orthorhombic AgIn5Ga2 (No. 63) by ML-r2SCAN meta-GGA => predicted E_g 0.00 eV